## Co$_{2}$CuZr (100) surface [No. 225]
ML-r²SCAN results
work function: 4.1 eV